These calculated values have been blurred a little, so none is exact

With approximate HSE06, we obtain for interstitial Pd atoms carrying total charge 0 in SnO (tetragonal) a kinetic barrier to long-range diffusion (within the (0 0 1) plane) of 0.87 eV.